These calculated values have been blurred a little, so none is exact.

For reference, the approximate HSE06 hybrid DFT transition level below conduction band (+2/+1) for the Cu-Mg pair (Cu_i–Mg_Si) in low quartz (silicon dioxide) (remark: Mg_Si–Cu_i(+1) can rearrange into a lower defect; Mg_Si–Cu_i can rearrange into a lower defect) is about 7.32 eV.
Result for Re on Mo's site next to a vacancy of S in 2H-MoS2 (P63/mmc), approximate HSE06 hybrid DFT level, transition level below conduction band (0/-1): 0.77 eV.
Method: approximate HSE06 hybrid DFT; property: transition level below conduction band (+1/0); structure: a boron–arsenic divacancy (V_B–V_As) in cubic boron monoarsenide (remark: v_As–v_B can rearrange into a lower defect); value: about 2.85 eV.
Using approximate HSE06 hybrid DFT, we find that the transition level below conduction band (0/-1) for As on Si's site next to a vacancy of Si in diamond cubic Si (Fd-3m) is about 0.57 eV.
For the transition level below conduction band (+1/-1) for the Ga-S pair (Ga_i–S_O) in beta-gallia (remark: at or just beyond a band edge in HSE06), the approximate HSE06 hybrid DFT value is -0.08 eV.
Note on the N-Al pair (N_O–Al_Sc) in bixbyite scandium(III) oxide (remark: the host may rearrange around Al_Sc–N_O(+3)): transition level below conduction band (+3/+2) with approximate HSE06 hybrid DFT is about 4.4 eV.
Turning to a P-on-Ge substitution (P_Ge) in α-quartz germanium oxide (remark: the host may rearrange around P_Ge(-1)), the approximate HSE06 hybrid DFT transition level below conduction band (+1/-1) amounts to 0.27 eV.
Result for the Sc-F pair (Sc_Si–F_C) in 4H-carborundum, approximate HSE06 hybrid DFT level, transition level below conduction band (+2/+1): 1.63 eV.
Next is the Nb-La pair (Nb_Zr–La_Zr) in monoclinic zirconium oxide (#14) (remark: the host may rearrange around La_Zr–Nb_Zr(+2)), where approximate HSE06 hybrid DFT puts the transition level below conduction band (+2/+1) at 5.07 eV.
Based on approximate HSE06 hybrid DFT, the transition level below conduction band (+4/+3) for the vacancy-N pair (V_Ga–N_O) in monoclinic gallia (remark: N_O–v_Ga can rearrange into a lower defect) is estimated at about 3.03 eV.
The approximate HSE06 hybrid DFT transition level below conduction band (0/-2) for the Y-Ga pair (Y_Al–Ga_Al) in α-aluminium oxide is about 0.31 eV.
Our approximate HSE06 hybrid DFT estimate of the transition level below conduction band (+1/0) for the vacancy-Hf pair (V_Al–Hf_Al) in sapphire (aluminium oxide) is 7.4 eV.
Q: What is the approximate HSE06 hybrid DFT transition level below conduction band (-1/-2) for the H-B pair (H_i–B_C) in cubic diamond (carbon)? A: about 0.24 eV.
The approximate HSE06 hybrid DFT functional places the transition level below conduction band (-1/-2) for the Nb-N pair (Nb_W–N_Se) in 2H-tungsten(IV) selenide at about 0.3 eV.
For the Mg-Li pair (Mg_Ga–Li_Ga) in wurtzite gallium(III) nitride, we find the approximate HSE06 hybrid DFT transition level below conduction band (-1/-2) to be 2.01 eV.
